Values estimated by a neural network for known or invented materials (not first-principles results).

We ran ML-r2SCAN meta-GGA on MgBeTl$_2$Ga$_2$S$_6$ (Ibam, #72) and found that its F$_{vib}$(298 K) is -20 meV/atom. We ran ML-HSE06 hybrid DFT on Mg8V8PdO24 (I41/amd) and found that its electronic polarizability α$_e$ is 47.6 Å³ per formula unit.